Surrogate-model predictions

Calculations on the LiTl(110)/SrIn₂O₄(001) interface with ML-estimated r²SCAN+rVV10 (remark: this method failed a lab check: work of separation) yield a work of separation of 1.32 J/m².
With ML-estimated r²SCAN+rVV10, we obtain for the ZnO₂H₂(101)/BeF₂(10-10) interface a work of separation of 1.32 J/m².
With ML-estimated r²SCAN+rVV10, we obtain for I4/mmm TaNi2(001) on P-6m2 NbN(10-10) a work of separation of 3.05 J/m².
With ML-estimated r²SCAN+rVV10, we obtain for the AcOCl(001)/SrTiO₃(100) interface a work of separation of 0.58 J/m².
With ML-estimated r²SCAN+rVV10, we obtain for the InTe(110)/LaGaO₃(100) interface (remark: this method failed a lab check: work of separation) a work of separation of 0.64 J/m².
Calculations on the WN(10-10)/PtTe(0001) interface with ML-estimated r²SCAN+rVV10 yield a work of separation of 0.58 J/m².
With ML-estimated r²SCAN+rVV10, we obtain for the HfN(100)/LuIr₂(110) interface a work of separation of 3.68 J/m².
With ML-estimated r²SCAN+rVV10, we obtain for R-3c Zr3O(0001) on P4/mmm TiAlN2(001) [rock salt (100)] a work of separation of 3.37 J/m².
Calculations on the YB₄(001)/BaS(100) interface with ML-estimated r²SCAN+rVV10 (remark: this method failed a lab check: work of separation) yield a work of separation of 1.6 J/m².
With ML-estimated r²SCAN+rVV10, we obtain for Fd-3m YPt2(111) on P6/mmm ZrB2(0001) a work of separation of 4.82 J/m².
Calculations on Fm-3m Ir(110) on P63/mmc TaS2(0001) with ML-estimated r²SCAN+rVV10 yield a work of separation of 2.1 J/m².
With ML-estimated r²SCAN+rVV10, we obtain for I4/mmm Sr2TiO4(110) on R-3m RbDyO2(10-11) a work of separation of 0.74 J/m².
Calculations on I4/mmm Mn2Au(110) on P-3m1 Ge2As2Te5(0001) with ML-estimated r²SCAN+rVV10 (remark: this method failed a lab check: work of separation) yield a work of separation of 1.12 J/m².
With ML-estimated r²SCAN+rVV10, we obtain for the KErS₂(0001)/ScAl₃C₃(0001) interface a work of separation of 0.45 J/m².
With ML-estimated r²SCAN+rVV10, we obtain for the RbI(110)/BaNiF₆(11-20) interface a work of separation of 0.4 J/m².
With ML-estimated r²SCAN+rVV10, we obtain for the Sb(0001)/Ni₃N(10-11) interface a work of separation of 2.55 J/m².
Calculations on the Pt₃Si(11-1)/rhombohedral MoS₂(0001) interface with ML-estimated r²SCAN+rVV10 (remark: this method failed a lab check: work of separation) yield a work of separation of 1.14 J/m².
With ML-estimated r²SCAN+rVV10, we obtain for the Mo₃B₂(110)/HfS₃(001) interface (remark: this method failed a lab check: work of separation) a work of separation of 3.49 J/m².
With ML-estimated r²SCAN+rVV10, we obtain for the Pd(111)/BaO(100) interface (remark: this method failed a lab check: work of separation) a work of separation of 1.08 J/m².
With ML-estimated r²SCAN+rVV10, we obtain for P-421c Pd4Se(100) on Fm-3m Pd(110) a work of separation of 3.43 J/m².
With ML-estimated r²SCAN+rVV10, we obtain for the ZrSi(001)/BaBr₂(101) interface (remark: this method failed a lab check: work of separation) a work of separation of 0.83 J/m².
Calculations on the ZrC(100)/Fe₃Al₂Si₄(021) interface with ML-estimated r²SCAN+rVV10 yield a work of separation of 2.58 J/m².
Calculations on the ThRh₃(100)/SrHg(100) interface with ML-estimated r²SCAN+rVV10 yield a work of separation of 3.21 J/m².
Calculations on the Pt₂Si₃(10-10)/GaAs(110) interface with ML-estimated r²SCAN+rVV10 (remark: this method failed a lab check: work of separation) yield a work of separation of 1.11 J/m².
With ML-estimated r²SCAN+rVV10, we obtain for the LaPd₃(111)/Cu₂ZnSiTe₄(103) interface (remark: this method failed a lab check: work of separation) a work of separation of 1.78 J/m².
Calculations on the Sc₃InN(111)/Cu₃Sn(001) interface with ML-estimated r²SCAN+rVV10 yield a work of separation of 2.57 J/m².
With ML-estimated r²SCAN+rVV10, we obtain for the Pt(001)/CaTiO₃(100) (orthorhombic perovskite structure) interface (remark: this method failed a lab check: a work of adhesion's change between two substrates) a work of separation of 1.11 J/m².
Calculations on the SrTl(100)/InP(100) interface with ML-estimated r²SCAN+rVV10 (remark: this method failed a lab check: work of separation) yield a work of separation of 2.22 J/m².
With ML-estimated r²SCAN+rVV10, we obtain for the Ti₂O(0001)/Pt₂B(0001) interface a work of separation of 6.01 J/m².
Calculations on the ScAlO₃(100)/Ba₃W₂O₉(01-12) interface with ML-estimated r²SCAN+rVV10 yield a work of separation of 0.93 J/m².
With ML-estimated r²SCAN+rVV10, we obtain for R-3m Ba3Nb2O8(01-12) on Pnma SrCO3(001) a work of separation of 0.88 J/m².
With ML-estimated r²SCAN+rVV10, we obtain for the Sr₃Ti₂O₇(001)/Ca₂ZnN₂(001) interface a work of separation of 0.79 J/m².